Estimated by a model fitted to DFT

Within ML-predicted r2SCAN+rVV10, cubic BaNbO₃(100)/L12 HfIr₃(110) is found to have a W_sep of 3.2 J m⁻². I-4 InPS4(100) on Fm-3m NiO(100) was studied in ML-predicted r2SCAN+rVV10, where its W_sep equals 0.6 J m⁻². tetragonal Nb₅Ge₃(110)/tetragonal TaO₂(100) was studied in ML-predicted r2SCAN+rVV10, where its W_sep equals 2.2 J m⁻². orthorhombic TiGe₂(111)/fcc Al(111) was studied in ML-predicted r2SCAN+rVV10, where its W_sep equals 1.6 J m⁻². cubic AcH₂(111)/rhombohedral Sb₂Te₂Se(0001) was studied in ML-predicted r2SCAN+rVV10 (remark: this method failed a lab check: work of separation), where its W_sep equals 1.1 J m⁻². hexagonal Hf₅Si₃(10-10)/cubic LaPt₂(110) was studied in ML-predicted r2SCAN+rVV10, where its W_sep equals 4.3 J m⁻². hexagonal Hf(0001)/hexagonal CaAgAs(10-10) was studied in ML-predicted r2SCAN+rVV10 (remark: this method failed a lab check: work of separation), where its W_sep equals 2.9 J m⁻². Within ML-predicted r2SCAN+rVV10, tetragonal SnO₂(100)/Th3P4-type Th₃Sb₄(110) is found to have a W_sep of 2.9 J m⁻².